C$_{16}$H$_{15}$N$_{2}$O$_{3}$P in P-1
functional: ML-r2SCANh
static dielectric constant ε$_{0}$: 3.9

ScLiAs$_{2}$O$_{7}$ in C2
functional: ML-r2SCAN meta-GGA
static dielectric constant ε$_{0}$: 11

RbCON$_{4}$H in P-1
functional: ML-r2SCAN meta-GGA
static dielectric constant ε$_{0}$: 4.7

Sr2W3O8 in P21
functional: ML-r2SCAN+U
static dielectric constant ε$_{0}$: 14

MgGd2O4 in Fd-3m
functional: ML-r2SCAN and HSE06
static dielectric constant ε$_{0}$: 15

FeGd$_{2}$Na$_{4}$GeO$_{9}$ in C2/c
functional: ML-r2SCAN meta-GGA
static dielectric constant ε$_{0}$: 15

Ta$_{2}$Ca$_{6}$O$_{11}$ in P1
functional: ML-HSE06 hybrid DFT
static dielectric constant ε$_{0}$: 16

AlMg$_{2}$AgTe$_{4}$ in I-42m
functional: ML-r2SCAN and r2SCAN+rVV10
static dielectric constant ε$_{0}$: 8

C$_{9}$H$_{7}$FO$_{2}$S in P-1
functional: ML-r2SCAN and r2SCAN+rVV10
static dielectric constant ε$_{0}$: 3.8

CaAs$_{2}$O$_{5}$ in Cmcm
functional: ML-r2SCAN+U and HSE06
static dielectric constant ε$_{0}$: 10

Ti$_{3}$Nd$_{2}$O$_{9}$ in P2$_{1}$
functional: ML-r2SCAN meta-GGA
static dielectric constant ε$_{0}$: 50

Cs2AgAuCl6 in I4/mmm
functional: ML-r2SCAN and r2SCAN+rVV10
static dielectric constant ε$_{0}$: 12

Nb$_{3}$NaO$_{6}$ in P6$_{3}$22
functional: ML-r2SCANh
static dielectric constant ε$_{0}$: 15

In$_{2}$Sc$_{4}$Hf$_{3}$N$_{10}$ in P-4m2
functional: ML-r2SCANh
static dielectric constant ε$_{0}$: 39

Th$_{6}$Si$_{3}$O$_{11}$ in Pmc2$_{1}$
functional: ML-r2SCAN+U, with HSE06's ε∞
static dielectric constant ε$_{0}$: 23

TaNaTeC$_{2}$N$_{4}$ in R3
functional: ML-r2SCAN and r2SCAN+rVV10
static dielectric constant ε$_{0}$: 16